Approximate values from a learned model

1. ZrMg2Sb (P4/mmm): ML-DFT (r2SCAN) unscreened intraband plasma energy 4.7 eV
2. Fe2RhZr6 (Pmmm, #47): ML-DFT (r2SCAN) unscreened intraband plasma energy 2.6 eV
3. CoSbZr (Pnma, #62): ML-DFT (r2SCAN) unscreened intraband plasma energy 1.4 eV
4. YRuAu2Ga (P4/mmm): ML-DFT (r2SCAN) unscreened intraband plasma energy 4.3 eV
5. Au6Ca3Sn5 (Immm, #71): ML-DFT (r2SCAN) unscreened intraband plasma energy 4.3 eV
6. CoHfMnSi2 (I-4m2, #119): ML-DFT (r2SCAN) unscreened intraband plasma energy 3.6 eV
7. FeScZr (Pnma, #62): ML-DFT (r2SCAN) unscreened intraband plasma energy 2.1 eV
8. Ga3RhZn (C2, #5): ML-DFT (r2SCAN) unscreened intraband plasma energy 3.8 eV
9. Ag3NbSb12 (P4/mmm, #123): ML-DFT (r2SCAN) unscreened intraband plasma energy 4.2 eV
10. BeO2Te (R-3m, #166): ML-r²SCAN+U unscreened intraband plasma energy 5.3 eV
11. Ba5La3Se4Te4 (R-3m, #166): ML-DFT (r2SCAN) unscreened intraband plasma energy 2.8 eV
12. AgO4SrTe2 (I-42m, #121): ML-DFT (r2SCAN) unscreened intraband plasma energy 2.9 eV